| Crystal | Space group | System | Theory | Remark | Result |
|---|---|---|---|---|---|
| Mg5Sn3 | #193 | (10-12) surface plane | ML-LDA | - | work function 4.11 eV |
| Rh(111)/single-layer GaS contact | - | - | ML-r2SCAN+rVV10 with HSE06 band edges | this method failed a lab check | electron barrier 1.00 eV |
| Re4AsS8Br2 | #2 | - | ML-r2SCAN+rVV10 | without LO-TO splitting | highest zone-center phonon frequency 469 cm⁻¹ |
| MnInAlS4 | #74 | - | ML-r²SCAN | - | mean electron effective mass 0.33 electron masses |
| Sc3AlAs4 | #215 | T/K = 300 | ML-r2SCAN+rVV10 | - | isotopically pure lattice thermal conductivity 9.6 W/(m K) |
| Mo2Se5 | P3 | at 300 K | ML-r2SCAN+rVV10 | - | isotopically pure lattice thermal conductivity 9.5 W/(m K) |
| Sr2GaAl | #115 | - | ML-r²SCAN | - | bulk modulus 29.9 GPa |
| CdLa2S4 | #5 | - | ML-HSEsol | - | estimated band gap 2.70 eV |
| HfC in contact with 6H-SiC(0001) | - | - | ML-r2SCAN with HSE06 band edges | this method failed a lab check | electron barrier 1.13 eV |
| HfHO | #115 | (106) surface plane | ML-r²SCAN | - | surface energy 1.37 J/m² |
| La4Lu2BeP8O30 | #227 | - | ML-HSE06 | - | formation energy -2.96 eV per atom |
| CsNiBr3 | #194 | - | ML-r2SCAN+U+rVV10 and HSE06 | - | electronic permittivity 3.44 |